# Properties predicted by machine learning for possibly hypothetical materials (not first-principles results)

Q: What does ML-r2SCAN meta-GGA give for Ba in Al at 400 K?
A: The free energy of segregation to grain boundaries is -2.3 eV.

Q: What does ML-r2SCAN meta-GGA give for trigonal Cs3AcBi2O6 (space group P-3m1)?
A: The hole mass is 2.4 m_e.